Machine-learning estimates for known or invented materials:

When ZrNi5Si (space group P4/mmm) is calculated with ML-r2SCAN, the predicted Eg^SOC is 0.00 eV.
When SmScIn2O6 (space group R3) is calculated with ML-r2SCAN, the compressional wave velocity is 6.15 km s⁻¹.
When Rb2YV2CrI12 (space group P-1) is calculated with ML-r2SCAN+U+rVV10 shifted to the HSE06 gap, the energy at which direct absorption first reaches 1 per micrometre is 1.73 eV.
We ran ML-r2SCAN on ThTi2Cu9 (space group R-3m) and found that its absolute value of the spin polarization at EF is 4.1 %.